Calculated results with some random noise added

formula & space group & case & functional & remark & result \\
\hline
cadmium telluride & F4̄3m, cubic & silicon interstitial migration, zinc-blende, net charge 0 & approximate HSE06 & - & ΔE_m for 3D migration 0.09 eV \\
SiGe & F-43m & W migration by the interstitial mechanism, ordered zinc-blende, charge 0 & approximate HSE06 & At the highest saddle the closed shell isn't the lowest electronic state; If the spin changes on the way, to 2 unpaired electrons, the barrier in r2SCAN could be as low as 2.16 eV; If the spin changes on the way, to 2 unpaired electrons, the barrier in HSE06 could be as low as 2.18 eV; If the spin changes on the way, to 4 unpaired electrons, the barrier in r2SCAN in the smaller cell could be as low as 2.20 eV & ΔE_m for 3D migration 2.58 eV \\
indium phosphide & F4̄3m, cubic & lanthanum interstitial migration, zinc-blende, triply positive & approximate r2SCAN & - & ΔE_m for 3D migration 0.51 eV \\
titanium dioxide & I4₁/amd, tetragonal & cobalt interstitial migration, anatase, triply positive, unpaired electrons: 2 & approximate r2SCAN & - & ΔE_m for 3D migration 0.77 eV \\
CaF2 & Fm-3m & C migration by the interstitial mechanism, fluorite-type, charge -2, unpaired electrons: 2 & approximate r2SCAN & In r2SCAN a form with the displaced host atom further from the guest, or the host further rearranged, lies up to 0.3 eV below the lowest compact form & E_m in the (1 1 1) plane 0.43 eV \\
scandium oxide & Ia3̄, cubic & nitrogen interstitial migration, bixbyite, triply negative & approximate HSE06 & In r2SCAN a form with the displaced host atom further from the guest, or the host further rearranged, lies up to 0.3 eV below the lowest compact form & ΔE_m for 3D migration 1.74 eV \\
BeO & P63mc & Ru migration by the interstitial mechanism, wurtzite, charge +2 & approximate r2SCAN & - & ΔE_m for 3D migration 3.08 eV \\
YAG & Ia3̄d, cubic & hafnium interstitial migration, garnet, doubly positive & approximate r2SCAN & - & ΔE_m for 3D migration 2.71 eV \\
tungsten disulfide & P6₃/mmc, hexagonal & hydrogen interstitial migration, bulk 2H, singly positive & approximate HSE06 & - & E_m in the (0 0 1) plane 0.55 eV \\
zinc telluride & F4̄3m, cubic & zirconium interstitial migration, zinc-blende, singly positive, unpaired electrons: 3 & approximate r2SCAN & The search reached its limit of time before it had tried every likely hop, so a lower path is likelier than usual; If the spin changes on the way, to 1 unpaired electrons, the barrier in r2SCAN could be as low as 1.38 eV & ΔE_m for 3D migration 1.84 eV \\
ordered In₀.₅Ga₀.₅As & P4̄m2, tetragonal & carbon interstitial migration, ordered zinc-blende, doubly positive & approximate r2SCAN & - & E_m in the (0 0 1) plane 0.98 eV \\
lanthanum oxide & P3̄m1, trigonal & nitrogen interstitial migration, hexagonal, triply negative & approximate r2SCAN & - & E_m in the (0 0 1) plane 0.99 eV \\
boron arsenide & F4̄3m, cubic & migration of the Y_B–V_B pair, zinc-blende, triply negative & approximate r2SCAN & In r2SCAN the search met a form with two or more host atoms on other elements' sites, 1.8 eV under the path's top & ΔE_m for 3D migration 3.58 eV \\
germanium dioxide & P3₁21, trigonal & arsenic interstitial migration, α-quartz, singly negative & approximate HSE06 & - & energy barrier for migration in at least the [0 0 1] direction 1.48 eV \\
ZnO & P63mc & Zr migration by the interstitial mechanism, wurtzite, charge +4 & approximate r2SCAN & In r2SCAN another form that isn't compact lies up to 0.4 eV below the one that the barrier counts from & E_m in the (0 0 1) plane 1.39 eV \\
disilicon dinitride oxide & Cmc2₁, orthorhombic & magnesium interstitial migration, orthorhombic, doubly positive & approximate HSE06 & - & migration barrier E_m in the [0 0 1] direction 0.53 eV \\
boron nitride & F4̄3m, cubic & silicon interstitial migration, zinc-blende, net charge 0 & approximate HSE06 & At the highest saddle the closed shell isn't the lowest electronic state & ΔE_m for 3D migration 6.32 eV \\
Ir & Fm-3m & N migration by the interstitial mechanism, fcc & approximate r2SCAN & - & ΔE_m for 3D migration 2.21 eV \\
zirconium silicate & I4₁/amd, tetragonal & chromium interstitial migration, zircon-type, triply positive, unpaired electrons: 3 & approximate r2SCAN & - & migration barrier E_m in the [0 0 1] direction 0.8 eV \\
zirconia & P2₁/c, monoclinic & hafnium interstitial migration, monoclinic, net charge +4 & approximate HSE06 & - & migration barrier E_m in the [1 0 0] direction 2.04 eV \\
zinc selenide & F4̄3m, cubic & titanium interstitial migration, zinc-blende, doubly positive, unpaired electrons: 2 & approximate r2SCAN & The search reached its limit of time before it had tried every likely hop, so a lower path is likelier than usual & ΔE_m for 3D migration 1.52 eV \\
HfO2 & Pca21 & Mn migration by the interstitial mechanism, polar orthorhombic, charge +3, unpaired electrons: 4 & approximate HSE06 & r2SCAN's barrier changed by +0.44 eV from the smaller supercell to the larger, so it may not be converged in the cell's size & migration barrier E_m in the [0 0 1] direction 2.56 eV \\
gallium nitride & P6₃mc, hexagonal & chlorine interstitial migration, wurtzite, singly positive & approximate HSE06 & - & ΔE_m for 3D migration 1.05 eV \\
aluminum nitride & P6₃mc, hexagonal & migration of the C_N–V_N pair, wurtzite, net charge 0 & approximate r2SCAN & - & E_m in the (0 0 1) plane 4.96 eV \\
Ti & P63/mmc & Ag migration by the vacancy mechanism, hcp, on Ti's site, paired with a vacancy of Ti & approximate r2SCAN & - & E_m in the (0 0 1) plane 0.49 eV \\
gallium oxide & C2/m, monoclinic & arsenic interstitial migration, β-phase, triply positive & approximate HSE06 & - & migration barrier E_m in the [0 1 0] direction 0.78 eV \\
indium oxide & Ia3̄, cubic & silicon interstitial migration, bixbyite, net charge +4 & approximate r2SCAN & - & ΔE_m for 3D migration 2.28 eV \\
SrTiO3 & I4/mcm & Br migration by the interstitial mechanism, tetragonal, charge +1 & approximate r2SCAN & The lowest form's or the saddle's largest moves, in the smaller cell and then in HSE06, add up to over 0.8 Å, so HSE06's value is less sure & ΔE_m for 3D migration 1.44 eV \\
zinc sulfide & F4̄3m, cubic & hydrogen interstitial migration, zinc-blende, singly positive & approximate r2SCAN & - & ΔE_m for 3D migration 0.79 eV \\
gallium phosphide & F4̄3m, cubic & arsenic interstitial migration, zinc-blende, singly negative & approximate r2SCAN & - & ΔE_m for 3D migration 0.81 eV \\
tantalum nitride & P6̄m2, hexagonal & hydrogen interstitial migration, WC-type & approximate r2SCAN & - & migration barrier E_m in the [0 0 1] direction 1.77 eV \\
carbon & Fd3̄m, cubic & boron interstitial migration, diamond-cubic, singly negative, unpaired electrons: 2 & approximate r2SCAN & - & ΔE_m for 3D migration 4.29 eV \\